Estimates from a network trained on simulations for known or invented materials:

crystal  symmetry  case  theory  result
CaGe2N4Sr  C2/c  -  ML-r²SCAN shifted to the HSE06 gap  predicted blueshift of the absorption onset from the bandgap 0.180 eV
MnPaF6  R-3  -  ML-r²SCAN+U  predicted band gap in the presence of spin-orbit coupling 1.47 eV
chromium zirconium molybdenum oxide CrZrMoO6  P42nm  at 300 K  ML-r²SCAN+U  phonon thermal conductivity parallel to c 5.4 W/(m K)
VPt3Al2 intermetallic  P4/mmm  -  ML-DFT-r2SCAN  imaginary part of the interband dielectric function at 5 eV 8.35
Br2Cu3F2Sb  Pmn21  neutral Cu vacancy  ML-DFT-r2SCAN  change in net spin moment caused by a single vacancy 0.251 μB
MoNiPt  Imm2  -  ML-DFT-r2SCAN  Debye temp. 408 K
Ce2Sc2Mn2Te2AuO8  P-1  -  ML-r²SCAN shifted to the HSE06 gap  theoretical maximum power conversion efficiency of a 0.5 μm thick solar cell from direct absorption 22.2 %
B4Bi2CTaV  Cm  -  ML-DFT-r2SCAN  elastic constant C33 111 GPa